Calculated results with some random noise added

monoclinic HfO2 (space group P21/c), Si on Hf's site next to Zr on Hf's site
functional: approximate HSE06
reaction energy gain for Si_Hf(-1) + Zr_Hf(0) → Si_Hf–Zr_Hf(-1): 0.25 eV